These calculated values have been blurred a little, so none is exact

| compound | space group | case | method | remark | energy barrier for diffusion (excluding formation) (in all three dimensions) [eV] |
|---|---|---|---|---|---|
| ZnSe | F-43m | Zr atom at an interstitial site, q = +1, zinc-blende, unpaired electrons: 3 | approximate HSE06 | The search reached its limit of time before it had tried every likely hop, so a lower path is likelier than usual; If the spin changes on the way, to 1 unpaired electrons, the barrier in r2SCAN could be as low as 0.78 eV | 1.78 |